Surrogate-model predictions for real and hypothetical materials (not simulated directly):

With ML-r²SCAN, we obtain for La5Cu4Pd (C222) a reflectance at 550 nm of 54.9 %.

Calculations on Y2Sc3AlZn8Pd2 (P6_3/mmc) with ML-r²SCAN yield a reflectance at 550 nm of 52.9 %.

With ML-r²SCAN, we obtain for Sr4Ca4LaYRh10 (P4/mmm) a reflectance at 550 nm of 50.1 %.

With ML-r²SCAN, we obtain for Y21CuNiBiS5 (P1) a reflectance at 550 nm of 46.6 %.